Q: What does an ML model of a learned potential give for melt-quenched amorphous SiO₂–Al₂O₃ (70.1 mol% SiO₂, 29.9 mol% Al₂O₃)?
A: The density is 2.44 g/cm³.

Q: What does ML-r2SCAN+rVV10 give for melt-quenched amorphous As₅₉Te₂₄Sb₁₇ (remark: a learned potential made the glass)?
A: The Young's modulus is 26.3 GPa.

Q: What does ML-r²SCAN give for the (120) facet of MnSnN₂ (Pna2₁, no. 33)?
A: The ionization energy is 4.40 eV.

Q: What does ML-r2SCAN+U and HSE06 give for Ti₂CrNi₂BiO₉ (P1̄, no. 2)?
A: The static permittivity is 34.2.

Q: What does ML-r2SCAN with HSE06 band edges give for ErPt₂ in contact with 6H-SiC (0001) (remark: this method failed a lab check; 4f levels left out)?
A: The electron barrier is 1.42 eV.

Task: estimate the ML-r²SCAN result for TiCoCuSn (F4̄3m, no. 216) (remark: without LO-TO splitting).
Answer: top optical phonon 230 cm-1

Q: What does ML-HSE06 give for melt-quenched amorphous MgO–SiO₂–TiO₂ (53 mol% MgO, 40 mol% SiO₂, 7 mol% TiO₂) (remark: a learned potential made the glass)?
A: The predicted gap with tail states is 4.72 eV.

Task: estimate the ML-HSE06 result for the (100) facet of Ba₄Zr₃Se₁₀ (I4/mmm, no. 139) (from the bulk band edges).
Answer: ionization energy 5.00 eV